Machine-learning estimates for possibly hypothetical materials (not simulated directly)

Q: What does ML-r2SCAN+rVV10 give for amorphous GaGeS (atomic ratio Ga:Ge:S = 18:25:57) (remark: a learned potential made the glass)?
A: The Young's modulus is 34.9 GPa.

Task: estimate the ML-r2SCAN+rVV10 result for amorphous Si62Mo38 oxide (remark: a learned potential made the glass).
Answer: Young's modulus 49.4 GPa